Crystal  Symmetry  Case  Theory  Remark  Result
lithium thallium chloride LiTlCl4  P21/c, #14  -  ML-r²SCAN  -  predicted band gap 2.52 eV
YZn on top of GaN(0001)  -  -  ML-r²SCAN  -  interface energy 0.15 J/m²
hafnium sulfide Hf2S  C2, #5  -  ML-r²SCAN  -  shear modulus 72 GPa
C2/m MgV2O6(001) on 4H SiC(0001)A  -  -  ML-r2SCAN+rVV10  this method failed a lab check  work of separation 2.42 J/m²
YTaBeZn3O8(120) slab  P-1, #2  from the bulk band edges  ML-HSE  -  ionization energy 7.44 eV
Pb(110) contact to ML SnS  -  -  ML-r2SCAN+rVV10 with HSE06 band edges  this method failed a lab check  electron barrier 0.77 eV
amorphous As0.25Sb0.11Te0.64  -  -  ML-r2SCAN+D3  a learned potential made the glass  predicted gap without tail states 0.93 eV
W3Si in contact with Al2O3  -  -  ML-r²SCAN  a learned potential made the glass; this method failed a lab check  effective work function 4.15 eV
Zr2ReZn intermetallic  Fm-3m, #225  -  ML-r²SCAN  -  shear modulus 54 GPa
Ge2Pt4Se3O15  Pmma  -  ML-HSE  -  electronic permittivity 4.56
YTaNbAl11Ir2Os6  P1, #1  -  ML-r²SCAN  -  shear modulus 103 GPa
tantalum cobalt gallium antimonide Ta2Co2GaSb  I-42d, #122  calculated at 300 K  ML-r²SCAN  -  isotopically pure lattice thermal conductivity 17.7 W/(m K)
solid solution of fluorine in silver at a temperature of 700 K  -  -  ML-r²SCAN  -  free energy of segregation to grain boundaries -0.60 eV
Ba6AlIn10Ga  Cmmm  -  ML-r²SCAN  -  energy of formation -0.52 eV/atom
RhPt6Cu intermetallic  P4/mmm, #123  -  ML-r²SCAN  -  plasma frequency 5.57 eV
Ca2Cu3GaAl4 intermetallic  P-4m2, #115  -  ML-r²SCAN  -  bulk modulus 76 GPa